Estimates, from a fitted model

Columns: ML-estimated atomic volume Ω [Å^3]; ML-estimated thermal conductivity [W/(m K)]; ML-estimated heat of formation [eV/atom]; ML-estimated compression modulus [GPa]; ML-estimated shear modulus [gigapascals]
NaZnH5C2As2O6 (P2_1/c) is 11.91 1.2 -1.0 25 13.2
Pt2Pr2Mg is 23.2 12 -0.9 80 29.8
YSbAsO2F9 is 14.83 1.6 -2.8 30 17.8
PdSm2CaO5 is 13.44 2.2 -3.0 140 67
BiSrRb3P4O14 is 15.97 1.1 -2.5 42 25.7
H5B6TeBr is 13.54 2.4 -0.23 15 9.1
VCsP2Se7 (C2) is 28.0 0.9 -0.59 17 8.7
Ti6LuSi6 (P6/mmm) is 15.55 14 -0.78 140 101
Sc2SrO4 is 12.64 4.5 -3.7 150 84
NbCoH4C5NO3 is 12.15 2.6 -0.64 23 15.5
Re2Se2O13 (Pba2) is 14.10 3.3 -1.1 29 21.6
SbAgSe2S7 is 24.7 0.8 -0.08 19 10.5
VCl2O9 is 14.14 2.1 -0.57 17 10.4
TlInCs2Br6 is 38.0 0.36 -1.5 17 8.2
TeOCl2 is 24.6 0.9 -0.9 13 7.6
Pd2SiO4 is 11.85 9 -1.7 120 44.9